Mg<sub>2</sub>PN<sub>3</sub> (Cmc2<sub>1</sub>), (130) surface plane, from the bulk band edges
functional: ML-HSE06
ionization energy: 5.3 eV

Al<sub>3</sub>Zn<sub>4</sub>InP<sub>2</sub>N<sub>10</sub> (P6<sub>3</sub>mc)
functional: ML-r2SCAN
shear modulus: 101 GPa

Y<sub>2</sub>Er<sub>4</sub>Ni<sub>4</sub>B<sub>3</sub>Rh<sub>2</sub> (Immm)
functional: ML-HSE06
remark: 4f levels left out
predicted band gap: 0.0 eV

RbLiSO4 (P31c)
functional: ML-r2SCAN
mean electron effective mass: 0.6 m_e

Ca<sub>3</sub>Fe<sub>2</sub>C<sub>4</sub>O<sub>14</sub> (P2<sub>1</sub>2<sub>1</sub>2<sub>1</sub>)
functional: ML-r2SCAN+U
shear modulus: 37 GPa

Cu<sub>9</sub>Mn<sub>3</sub>B<sub>8</sub>O<sub>24</sub> (P1), neutral O-site vacancy, oxygen chemical potential at its upper limit
functional: ML-r2SCAN+U
formation energy: 2.8 eV

calcium titanium silicate (CaTiSiO<sub>5</sub>) (C2/c), Ni replacing Si
functional: ML-HSE06
remark: further charges may be stable
transition level above valence band (+1/0): 0.9 eV

MgAl<sub>2</sub>Se<sub>4</sub> (P2)
functional: ML-r2SCAN
electronic permittivity by r2SCAN: 5.0